Estimates, from a fitted model

Columns: ML-estimated fundamental gap [electronvolts]; ML-estimated modulus of elasticity [GPa]; ML-estimated formation enthalpy [eV atom⁻¹]; ML-estimated melting temperature T_m [K]
Ce2MgSe4 (I-43d) | 2.1 69 -2.02 1781
InHg4As1.1Br4.9 | 2.2 23.9 -0.57 584
Al4CdP4S (R3m) | 2.4 107 -0.80 1980
TlSb2Te4Br | 0.66 32.0 -0.25 724
Ge0.2Si0.8O2 | 7.3 88 -2.92 1355
GdNi4B3O10 | 4.0 184 -2.24 1686
CsLi0.03W1.97O6 | 2.9 132 -2.27 1456
SnS0.39Te0.61 | 0.52 45.3 -0.37 968